Estimates for ideal, clean interfaces

We ran ML-predicted r2SCAN+rVV10 on the YPtSb(110)/Nb2O5(001) interface and found that its work of separation is 1.5 J/m².

We ran ML-predicted r2SCAN+rVV10 on the TaAs(103)/VB(111) interface and found that its work of separation is 2.79 J/m².

We ran ML-predicted r2SCAN+rVV10 on the Pd4S(001)/CoGa(110) interface and found that its work of separation is 3.35 J/m².

We ran ML-predicted r2SCAN+rVV10 on the GaF3(01-12)/K2Te(110) interface and found that its work of separation is 0.56 J/m².